Estimated by a model fitted to DFT

## monoclinic HfO2, Be(i)–Hf(O)
ML-predicted DFT-HSE06 results
remark: shallow levels aren't counted
(0/-1) CTL below the CBM: 0.73 eV

## zinc-blende GaAs, Ta(Ga)–Ca(Ga)
ML-DFT-HSE06 results
remark: shallow levels aren't counted
(0/-1) CTL below the CBM: 0.12 eV

## diamond cubic Si (Fd-3m), Pd(Si)–In(Si)
ML-estimated DFT-HSE06 results
remark: shallow levels aren't counted
(+1/0) CTL below the CBM: 0.69 eV

## 4H-SiC, N(i)–Y(Si)
ML-predicted DFT-HSE06 results
remark: shallow levels aren't counted
(+1/0) CTL below the CBM: 2.39 eV

## β-Si3N4, Mn(Si)–Ga(N)
ML-DFT-HSE06 results
remark: shallow levels aren't counted
(-3/-4) CTL below the CBM: 0.22 eV

## w-AlN, Hf(Al)–As(N)
ML-DFT-HSE06 results
remark: shallow levels aren't counted
(+3/+2) CTL below the CBM: 5.32 eV

## monoclinic ZrO2 (P21/c), Ti on Zr's site next to interstitial Cu
ML-estimated DFT-HSE06 results
remark: shallow levels aren't counted
(+2/+1) CTL below the CBM: 2.84 eV

## cubic diamond (C), O(C)–Au(C)
ML-DFT-HSE06 results
remark: shallow levels aren't counted
(-1/-2) CTL below the CBM: 1.2 eV

## wurtzite ZnO, Fe(Zn)–Be(Zn)
surrogate DFT-HSE06 results
remark: shallow levels aren't counted
(+1/0) CTL below the CBM: 0.71 eV

## antiferrodistortive SrTiO3, Y(Ti)–Si(O)
surrogate DFT-HSE06 results
remark: shallow levels aren't counted
(+3/+1) CTL below the CBM: 1.01 eV

## wurtzite GaN, V(Ga)–Cl(N)
ML-DFT-HSE06 results
remark: shallow levels aren't counted
(0/-1) CTL below the CBM: 1.64 eV

## rutile SnO2, Mg(Sn)–In(Sn)
surrogate DFT-HSE06 results
remark: shallow levels aren't counted
(-2/-3) CTL below the CBM: 0.88 eV

## 2H-MoS2 (P63/mmc), Na(i)–Sn(Mo)
ML-estimated DFT-HSE06 results
remark: shallow levels aren't counted
(0/-1) CTL below the CBM: 1.21 eV

## alpha-quartz SiO2, Sn(Si)–Be(Si)
surrogate DFT-HSE06 results
remark: shallow levels aren't counted
(0/-1) CTL below the CBM: 5.33 eV

## θ-Al2O3 (C2/m), vacancy of Al next to a vacancy of Al
surrogate DFT-HSE06 results
remark: shallow levels aren't counted
(-5/-6) CTL below the CBM: 3.23 eV

## β-Ga2O3 (C2/m), Zr(Ga)–Mo(Ga)
ML-estimated DFT-HSE06 results
remark: shallow levels aren't counted
(+3/+2) CTL below the CBM: 2.48 eV